Surrogate-model predictions

Within ML-predicted r2SCAN+rVV10, hexagonal MoP(10-11) on hexagonal ZrNi3(10-10) is found to have a work of separation (WoS) of 4.44 J/m².
cubic CaS(100) on tetragonal LaOF(001) was studied in ML-predicted r2SCAN+rVV10, where its work of separation (WoS) equals 1.4 J/m².